These calculated values have been blurred a little, so none is exact

approximate HSE06 predicts that C-site Cl neighboring Si-site vanadium in 4H-silicon carbide (P6₃mc) has an association energy (Cl(C) (q = +2) + vanadium(Si) (q = 0) → (Cl(C)–vanadium(Si)) (q = +2), isolated defects minus complex) of 2.17 eV. approximate HSE06 gives N-site O neighboring Ga-site Si in alpha-gallium(III) nitride an association energy (O(N) (q = +1) + Si(Ga) (q = +1) → (O(N)–Si(Ga)) (q = +2), isolated defects minus complex) of -0.64 eV.